Estimated by a model fitted to DFT

ML-estimated r2SCAN+rVV10 gives a film of Nb$_2$Se$_3$(10-1) (P2$_1$/m) on La$_2$O$_2$Te(101) (I4/mmm) (remark: this method failed a lab check: work of separation) a work of separation of 0.57 J/m².

ML-estimated r2SCAN+rVV10 predicts that a film of Ti$_3$AlC(100) (Pm-3m) on Co(10-10) (P6$_3$/mmc) has a work of separation of 4.03 J/m².